ML-r²SCAN+rVV10 with HSE06 band edges gives I substituting for Te (I_Te) in tungsten(IV) telluride (WTe2) [P63/mmc, hexagonal] (at the defect's most favorable μ limit) (remark: further charges may be stable) a formation energy ΔE_f with the Fermi level at the center of the bandgap of 1.77 eV.

ML-r²SCAN+rVV10 with HSE06 band edges predicts that a Te antisite on the Ge site (Te_Ge) in Ba2GeTe4 [P21/m, monoclinic] (at the defect's most favorable μ limit) (remark: further charges may be stable) has a formation energy ΔE_f with the Fermi level at the center of the bandgap of 1.41 eV.

an ML model of the study of a defect (r²SCAN+rVV10, against HSE06's band edges, with one trapped carrier's self-interaction removed) gives Na substituting for Mg (Na_Mg) in Mg4Te3S [Pmm2, orthorhombic] (remark: further charges may be stable) a ΔH_f of the defect at E_F = E_VBM + E_g/2 in its most favorable growth limit of 0.40 eV.

ML-r²SCAN with HSE06 band edges gives C substituting for S (C_S) in Mg3HgS4 [P-43m, cubic] (at the defect's most favorable μ limit) (remark: further charges may be stable) a formation energy ΔE_f with the Fermi level at the center of the bandgap of 5.60 eV.

an ML model of the study of a defect (r²SCAN, against HSE06's band edges) gives a Rh interstitial defect (Rh_i) in Ac3InO6 [Cmc21, orthorhombic] (remark: further charges may be stable) a ΔH_f of the defect at E_F = E_VBM + E_g/2 in its most favorable growth limit of 2.63 eV.

ML-r²SCAN with HSE06 band edges predicts that interstitial Na in Na2ZnNiSe2S [Aea2] (in the growth that favours it most) (remark: further charges may be stable) has a formation energy ΔE_f with the Fermi level at the center of the bandgap of 1.14 eV.

an ML model of the study of a defect (r²SCAN, against HSE06's band edges) predicts that Ge on Si's site in SiC [F-43m] (remark: further charges may be stable) has a ΔH_f of the defect at E_F = E_VBM + E_g/2 in its most favorable growth limit of 0.74 eV.

ML-r²SCAN with HSE06 band edges predicts that I substituting for O (I_O) in Zr3TiO8 [I-42m, tetragonal] (at the defect's most favorable μ limit) (remark: further charges may be stable) has a formation energy ΔE_f with the Fermi level at the center of the bandgap of 2.67 eV.